{"compound": "tetragonal BiZrSe", "space_group": "P4/nmm", "system": "neutral selenium vacancy (V_Se)", "method": "ML-r²SCAN", "ΔM_tot per vacancy [μ_B]": 0.000}
{"compound": "orthorhombic TiOs3As", "space_group": "Cmcm", "system": "neutral osmium vacancy (V_Os)", "method": "ML-r²SCAN", "ΔM_tot per vacancy [μ_B]": 0.000}
{"compound": "ScTiCr9C8", "space_group": "R-3m", "system": "neutral C vacancy", "method": "ML-r²SCAN", "ΔM_tot per vacancy [μ_B]": 1.142}
{"compound": "BaPb3S4", "space_group": "Pm", "system": "neutral S vacancy", "method": "ML-HSE06+D3", "ΔM_tot per vacancy [μ_B]": -0.002}
{"compound": "tetragonal ZnBeS2", "space_group": "I-42d", "system": "neutral sulfur vacancy (V_S)", "method": "ML-r²SCAN", "ΔM_tot per vacancy [μ_B]": -0.003}
{"compound": "cubic MnNi", "space_group": "Pm-3m", "system": "neutral manganese vacancy (V_Mn)", "method": "ML-r²SCAN", "ΔM_tot per vacancy [μ_B]": -3.825}
{"compound": "Ni3Rh2Pt6", "space_group": "P-1", "system": "neutral Rh vacancy", "method": "ML-r²SCAN", "ΔM_tot per vacancy [μ_B]": -1.342}
{"compound": "tetragonal OMoN", "space_group": "P4/nmm", "system": "neutral nitrogen vacancy (V_N)", "method": "ML-r²SCAN", "ΔM_tot per vacancy [μ_B]": 0.007}
{"compound": "orthorhombic Pr2AlSe", "space_group": "Cmcm", "system": "neutral selenium vacancy (V_Se)", "method": "ML-r²SCAN", "remark": "4f moments left out", "ΔM_tot per vacancy [μ_B]": 0.002}
{"compound": "TmIrSn", "space_group": "P-62m", "system": "neutral Tm vacancy", "method": "ML-r²SCAN", "remark": "4f moments left out", "ΔM_tot per vacancy [μ_B]": 0.002}
{"compound": "tetragonal MnLaHf2N4", "space_group": "P4/mmm", "system": "neutral nitrogen vacancy (V_N)", "method": "ML-r²SCAN", "ΔM_tot per vacancy [μ_B]": 0.025}
{"compound": "rhombohedral Sb4AuSe3", "space_group": "R-3m", "system": "neutral selenium vacancy (V_Se)", "method": "ML-r²SCAN+rVV10", "ΔM_tot per vacancy [μ_B]": 0.002}
{"compound": "orthorhombic CuCrTiS4", "space_group": "Pnma", "system": "neutral sulfur vacancy (V_S)", "method": "ML-r²SCAN", "ΔM_tot per vacancy [μ_B]": 0.874}
{"compound": "cubic Ni3Ga", "space_group": "Pm-3m", "system": "neutral gallium vacancy (V_Ga)", "method": "ML-r²SCAN", "ΔM_tot per vacancy [μ_B]": 1.423}
{"compound": "rhombohedral TlMo6S8", "space_group": "R-3", "system": "neutral sulfur vacancy (V_S)", "method": "ML-r²SCAN", "ΔM_tot per vacancy [μ_B]": 0.000}
{"compound": "tetragonal LiZn2InS4", "space_group": "I-4", "system": "neutral sulfur vacancy (V_S)", "method": "ML-r²SCAN+rVV10", "ΔM_tot per vacancy [μ_B]": 0.002}
{"compound": "Pb2Mg15Ni2", "space_group": "R-3m", "system": "neutral Mg vacancy", "method": "ML-r²SCAN+rVV10", "ΔM_tot per vacancy [μ_B]": 0.000}
{"compound": "tetragonal PdCu4Al5", "space_group": "P4/mmm", "system": "neutral aluminum vacancy (V_Al)", "method": "ML-r²SCAN", "ΔM_tot per vacancy [μ_B]": 0.000}
{"compound": "cubic InAg2SnGe2", "space_group": "Pn-3", "system": "neutral indium vacancy (V_In)", "method": "ML-PBEsol", "ΔM_tot per vacancy [μ_B]": -0.002}
{"compound": "CsRbGeS3", "space_group": "C2/m", "system": "neutral S vacancy", "method": "ML-r²SCAN+rVV10", "ΔM_tot per vacancy [μ_B]": 0.002}
{"compound": "hexagonal aluminum monosulfide (AlS)", "space_group": "P-62c", "system": "neutral aluminum vacancy (V_Al)", "method": "ML-r²SCAN+rVV10", "ΔM_tot per vacancy [μ_B]": 0.096}
{"compound": "orthorhombic barium zinc oxysulfide (BaZnOS)", "space_group": "Pca2_1", "system": "neutral oxygen vacancy (V_O)", "method": "ML-PBEsol", "ΔM_tot per vacancy [μ_B]": 0.002}
{"compound": "monoclinic ordered Ba0.5Sr1.5NH", "space_group": "Cm", "system": "neutral nitrogen vacancy (V_N)", "method": "ML-r²SCAN", "ΔM_tot per vacancy [μ_B]": 0.559}
{"compound": "monoclinic Hf2Li3Zn4", "space_group": "P2_1/c", "system": "neutral lithium vacancy (V_Li)", "method": "ML-r²SCAN", "ΔM_tot per vacancy [μ_B]": 0.005}